K6 Ni1 O8 Si2 [P1̄, triclinic], (120) facet
functional: ML-r2SCAN+U+rVV10
ionization potential: 3.06 eV